ML estimates for possibly hypothetical materials

| Crystal | Theory | Remark | Result |
|---|---|---|---|
| junction between AlxGa1−xAs (x = 0.5625) and Al0.0625Ga0.9375P0.6875Sb0.3125, coherently strained to (001)-oriented GaAs | ML-HSE06+SOC | this method failed a lab check | conduction band offset ΔEc (positive if lower in the first layer) -0.01 eV |
| a-Al17.3B7.9Ge6.8Si5.6O62.5 | ML-DFT-r2SCAN | a learned potential made the glass | dielectric constant κ (static) 6.29 |